A fitted model's guesses for possibly hypothetical materials (not simulated directly)

Calculations on tetragonal TaCu5Al4 [P4/mmm] with ML-r²SCAN yield a G-modulus of 68 GPa.

Calculations on amorphous Ti71Ba29 oxide with ML-r²SCAN (remark: a learned potential made the glass) yield a zero-frequency dielectric constant of 21.1.

Calculations on Fm-3m HoTe(100) on P42/mnm SnO2(110), fit 2 with ML-r2SCAN+rVV10 with HSE06 band edges (remark: this method failed a lab check; 4f levels left out) yield an n-type Schottky barrier height of -0.59 eV.

With ML-r2SCAN+rVV10, we obtain for the rhombohedral TeSe2O6 (11-20) surface [R3] an ionisation energy of 6.32 eV.

Calculations on monolayer ZrSe3 on Cd(0001) with ML-r2SCAN+rVV10 yield an unrelaxed W_sep of 0.80 J/m^2.

With ML-r²SCAN, we obtain for the cubic Ag7Cd (100) surface [Fm-3m] an E_vac − EF of 4.16 eV.

With ML-r²SCAN, we obtain for hexagonal Cu5Ir3 [P6_3/mcm] (remark: without LO-TO splitting) an ω_max(Γ) of 267 cm^-1.

Calculations on BaZrS3 [Pm-3m] with ML-r2SCAN+rVV10 (remark: without LO-TO splitting) yield an ω_max(Γ) of 356 cm^-1.

Calculations on a full-Heusler Co2FeAl(100)/orthorhombic Bi2GeO5(110) junction with ML-r2SCAN+rVV10 (remark: this method failed a lab check) yield a work of separation (WoS) of 1.88 J/m^2.

With ML-r²SCAN, we obtain for monoclinic Y3Sc7Pt4 [C2/m] a Drude plasma frequency of 1.81 eV.

Calculations on Mg31NiO32 [Pm-3m] (at 300 K) with ML-r2SCAN+U yield a lattice thermal conductivity without isotope scattering of 41 W m-1 K-1.

Calculations on a cubic Sc3InN(111)/orthorhombic Cu3AsS4(110) junction with ML-r2SCAN+rVV10 (remark: this method failed a lab check) yield a work of separation (WoS) of 3.05 J/m^2.

With ML-r2SCAN+U, we obtain for V_O^0 in monoclinic P3O5 [P2/c] (O-rich conditions) a ΔEf of 3.31 eV.

With ML-HSE, we obtain for monoclinic Ag3BrF2 [C2/m] a predicted energy band gap of 1.64 eV.

With ML-r²SCAN, we obtain for the monoclinic C5H5CoN7O2 (10-2) surface [P2_1/c] an E_surf of 0.17 J/m^2.

With ML-r²SCAN, we obtain for TaPt2 on β-Ga2O3(010) an energy per unit interface area of 1.55 J/m^2.

Calculations on amorphous iron-platinum-boron (63 at.% Fe, 21 at.% Pt and 16 at.% B) with ML-r²SCAN (remark: a learned potential made the glass; the modulus is about 15% above a fully relaxed glass's) yield a Young's modulus E of 139 GPa.

With ML-r²SCAN, we obtain for Mg4Zr5TaO16 [P1] an E_f of -3.36 eV per atom.

With ML-r²SCAN, we obtain for orthorhombic MnNb5Tl6 [Immm] a Drude plasma frequency of 3.05 eV.

Calculations on orthorhombic Sr4FeRuO8 [Cmmm] with ML-r2SCAN+U yield a mh* of 2.59 m_e.

Calculations on a tetragonal magnesium fluoride (110)/cubic strontium titanate (110) junction with ML-r2SCAN+rVV10 (remark: this method failed a lab check) yield a work of separation (WoS) of 1.21 J/m^2.

Calculations on the ruthenium(0001)–vanadium monoboride (111) interface with ML-r2SCAN+rVV10 (remark: this method failed a lab check) yield an interfacial cleavage energy of 5.41 J/m^2.

With ML-r²SCAN, we obtain for the triclinic ErYO3 (111) surface [P-1] (remark: 4f levels left out) an ionisation energy of 5.84 eV.

With ML-r2SCAN with hybrid band edges, we obtain for an amorphous Sn0.4Zr0.6O2 gate dielectric on gallium antimonide (remark: a learned potential made the glass; this method failed a lab check) a conduction band offset (CBO, Zr0.6Sn0.4O2 relative to GaSb) of 0.74 eV.

With ML-r²SCAN, we obtain for the dilute limit of Pb doping in bcc Cr an enthalpy of dissolution of the solute from its elemental form of 2.55 eV.

With ML-r2SCAN+rVV10, we obtain for non-crystalline Hf29.5Zr4.3Si1.8O50.9N13.5 (remark: a learned potential made the glass) a Young's modulus E of 154 GPa.

With ML-HSE, we obtain for Na2SrNiF6 [P21/c] a predicted energy band gap of 6.53 eV.

Calculations on monoclinic In2TiO5 [Cm] with ML-r²SCAN yield an εs of 21.0.

Calculations on non-crystalline Si24.9Al13.9B2O30.2N29 with ML-r2SCAN+rVV10 (remark: a learned potential made the glass) yield a Young's modulus E of 169 GPa.

With ML-r²SCAN, we obtain for tetragonal LaCu2SbAs [P4/nmm] a Drude plasma frequency of 3.87 eV.

With ML-r²SCAN, we obtain for rhombohedral Ti2CTe [R3m] a G-modulus of 100 GPa.

Calculations on a crystalline Sb3NiN4/amorphous hafnium silicate stack, with 2 interfacial O atoms per nm² with ML-r²SCAN (remark: a learned potential made the glass; this method failed a lab check) yield a gate electrode EWF of 4.69 eV.